Crystal & Space group & Functional & Remark & Highest Γ-point phonon frequency [1/cm] \\
\hline
tetragonal LiInS & P4/nmm & ML-r2SCAN+rVV10 & without LO-TO splitting & 399 \\